According to ML-r²SCAN, La6HfMg12Fe3Cu2 in No. 25 has a bulk modulus B of 43 GPa.